Predictions of a model fitted to DFT for known or invented materials (not calculations).

Q: What does ML-r2SCAN+rVV10 with HSE06 band edges give for Fm-3m SrO(100) on Fd-3m Ge(110)?
A: The barrier height for holes going from the film to the substrate is -2.59 eV.

Task: estimate the ML-r2SCAN+rVV10 with HSE06 band edges result for half-Heusler LiZnN(110) on top of Gd2S3(110) (Ia-3) (remark: 4f levels left out).
Answer: barrier height for holes going from the film to the substrate 1.14 eV

Task: estimate the ML-r2SCAN+rVV10 with HSE06 band edges result for tetragonal SnO(001) on top of trigonal CaCd2As2(0001).
Answer: barrier height for holes going from the film to the substrate -0.35 eV

Task: estimate the ML-r2SCAN+rVV10 with HSE06 band edges result for P42/mnm SnO2(101) on Pm-3m Sr3BiN(110).
Answer: barrier height for holes going from the film to the substrate -3.25 eV

Task: estimate the ML-r2SCAN+rVV10 with HSE06 band edges result for cubic Xe(100) on top of tetragonal CaMoO4(001).
Answer: barrier height for holes going from the film to the substrate 0.27 eV

Task: estimate the ML-r2SCAN+rVV10 with HSE06 band edges result for rhombohedral Ba3W2O9(01-12) on top of tetragonal CdZnTe2(100) [zincblende (110)].
Answer: barrier height for holes going from the film to the substrate -2.81 eV

Q: What does ML-r2SCAN+rVV10 with HSE06 band edges give for orthorhombic Bi2SiO5(100) on top of orthorhombic Bi2S3(100)?
A: The barrier height for holes going from the film to the substrate is -1.39 eV.

Task: estimate the ML-r2SCAN+rVV10 with HSE06 band edges result for cubic ScPtSb(110) on top of orthorhombic Ag3PS4(100).
Answer: barrier height for holes going from the film to the substrate 1.69 eV

Task: estimate the ML-r2SCAN+rVV10 with HSE06 band edges result for tetragonal SnO(001) on top of rhombohedral B6P(0001).
Answer: barrier height for holes going from the film to the substrate 1.78 eV

Q: What does ML-r2SCAN+rVV10 with HSE06 band edges give for cubic SiC2N4(110) on top of rhombohedral NaScO2(0001)?
A: The barrier height for holes going from the film to the substrate is -2.08 eV.

Q: What does ML-r2SCAN+rVV10 with HSE06 band edges give for antifluorite K2Te(111) on top of cubic Rb2Se(111)?
A: The barrier height for holes going from the film to the substrate is 0.09 eV.

Q: What does ML-r2SCAN+rVV10 with HSE06 band edges give for orthorhombic BaGeO3(001) on top of rhombohedral RbYS2(0001)?
A: The barrier height for holes going from the film to the substrate is -3.57 eV.

Q: What does ML-r2SCAN+rVV10 with HSE06 band edges give for orthorhombic Sb2Se3(100) on top of monoclinic ZrS3(001)?
A: The barrier height for holes going from the film to the substrate is 1.18 eV.

Task: estimate the ML-r2SCAN+rVV10 with HSE06 band edges result for cubic CsCl(110) on top of rhombohedral Bi2GeTe4(0001).
Answer: barrier height for holes going from the film to the substrate -1.80 eV

Task: estimate the ML-r2SCAN+rVV10 with HSE06 band edges result for P4/nmm Bi2OS2(001) on Fm-3m CeO2(111).
Answer: barrier height for holes going from the film to the substrate 1.81 eV

Task: estimate the ML-r2SCAN+rVV10 with HSE06 band edges result for defect chalcopyrite ZnAl2Se4(100) on top of trigonal CaMg2As2(0001).
Answer: barrier height for holes going from the film to the substrate -2.88 eV

Task: estimate the ML-r2SCAN+rVV10 with HSE06 band edges result for orthorhombic P(010) on top of rhombohedral Ba3Nb2O8(01-12).
Answer: barrier height for holes going from the film to the substrate 2.90 eV

Q: What does ML-r2SCAN+rVV10 with HSE06 band edges give for Fm-3m Rb2O(100) on Pm-3m CsPbCl3(100)?
A: The barrier height for holes going from the film to the substrate is 0.68 eV.

Task: estimate the ML-r2SCAN+rVV10 with HSE06 band edges result for tetragonal SnO2(110) on top of tetragonal InGaAs2(112) [zincblende (110)].
Answer: barrier height for holes going from the film to the substrate -2.93 eV

Q: What does ML-r2SCAN+rVV10 with HSE06 band edges give for cubic RbCl(110) on top of post-perovskite CaPtO3(001)?
A: The barrier height for holes going from the film to the substrate is -1.89 eV.

Task: estimate the ML-r2SCAN+rVV10 with HSE06 band edges result for pyroxene-type BiGaO3(001) on top of tetragonal ZnSnAs2(110), coincidence cell 2.
Answer: barrier height for holes going from the film to the substrate -2.20 eV

Q: What does ML-r2SCAN+rVV10 with HSE06 band edges give for tetragonal AlGaAs2(112) [zincblende (110)] on top of TiO2(100) (P42/mnm)?
A: The barrier height for holes going from the film to the substrate is 2.80 eV.

Task: estimate the ML-r2SCAN+rVV10 with HSE06 band edges result for P63/mmc YCuO2(11-20) on P42/mmc PtS(100).
Answer: barrier height for holes going from the film to the substrate -0.89 eV

Q: What does ML-r2SCAN+rVV10 with HSE06 band edges give for rhombohedral KErTe2(11-20) on top of ferroelectric orthorhombic ZrO2(100) (remark: 4f levels left out)?
A: The barrier height for holes going from the film to the substrate is 3.73 eV.